Crystal	Space group	Functional	Result
K2NaGaP2	Ibam	ML-r2SCAN+rVV10	predicted band gap 1.82 eV
cubic Ni<sub>4</sub>Ca<sub>3</sub>NaH<sub>12</sub>	Im-3m	ML-r²SCAN	bulk modulus 97 GPa